Approximate values from a learned model for real and hypothetical materials (not simulated directly)

an ML model of the study of adsorption in HSE06+D4 (starting from r2SCAN's structures) run on hexagonal Y56Mg8Co7Pt (0001) (space group P63mc) finished: energy of adsorption of CO from the D4-corrected HSE06 hybrid functional = -3.26 eV
ML-r2SCAN+rVV10 run on BiInO3 (110)/GaP (110) junction (remark: this method failed a lab check) finished: work of separation per unit area = 1.27 J m-2
ML-r2SCAN+rVV10 run on orthorhombic Ga4Se3 (space group Pnnm) finished: heat of formation = -0.47 eV atom⁻¹
ML-r2SCAN meta-GGA run on rhombohedral Hf3VTe6 (10-11) (space group R-3m) finished: work function = 4.45 eV
an ML model of the study of a defect (r2SCAN+rVV10, against HSE06's band edges) run on rhombohedral CoSc3O6 (space group R-3), hydrogen interstitial defect (remark: further charges may be stable) finished: E_f(defect) at EF = (EV + EC)/2 for the most favorable chemical potentials = 1.03 eV
ML-HSE06 hybrid DFT run on orthorhombic thallium(I) dihydrogen phosphite (TlH2PO3) (space group Pna21) finished: estimated energy gap = 5.12 eV
ML-r2SCAN+rVV10 run on glassy hafnium aluminum oxynitride (Al/(Hf+Al) = 0.46, N/(N+O) = 0.43) (remark: a learned potential made the glass) finished: formation energy = -2.61 eV atom⁻¹
ML-r2SCAN+rVV10 with HSE06 band edges run on ML BiOCl in contact with V (110) (remark: this method failed a lab check) finished: Schottky barrier to the conduction band = -0.06 eV
ML-HSE06+SOC run on CdS/Ga0.6875In0.3125As interface on a (001) InP substrate (remark: this method failed a lab check) finished: CBM of In0.3125Ga0.6875As relative to CdS = -0.04 eV
ML-r2SCAN+rVV10 with HSE06 band edges run on ZrRu (110)/MgSe (100) interface (remark: this method failed a lab check) finished: Schottky barrier to the conduction band = -0.02 eV
ML-r2SCAN+rVV10 with HSE06 band edges run on orthorhombic HgMg2Se2S (space group Cmc21), lithium substitutional on magnesium (remark: further charges may be stable) finished: ε(+/0) − Ev = 0.41 eV
ML-r2SCAN meta-GGA run on orthorhombic La4AuGaN (space group Cmcm), neutral nitrogen vacancy, N-rich finished: formation enthalpy = 3.42 eV